Machine-learning estimates for real and hypothetical materials.

Q: What does ML-r2SCAN meta-GGA give for BiInO₃ [#62]?
A: The C66 is 63.1 GPa.

Task: estimate the ML-r2SCAN+rVV10 result for LaZrSb [#129].
Answer: C66 67.8 GPa